Estimates for ideal, clean interfaces

formula & functional & remark & work of separation [J/m²] \\
\hline
ScNi$_2$(100)/IrO$_2$(110) junction & ML-r²SCAN+rVV10 & - & 4.52 \\
NdSe$_2$(100)/NdSF(001) junction & ML-r²SCAN+rVV10 & - & 0.44 \\
CoPt(100)/SrBi$_2$Ta$_2$O$_9$(100) junction & ML-r²SCAN+rVV10 & this method failed a lab check: work of separation & 2.1 \\
Pd$_2$Si(11$\bar{2}$1)/LaGaO$_3$(110) junction & ML-r²SCAN+rVV10 & this method failed a lab check: work of separation & 1.17 \\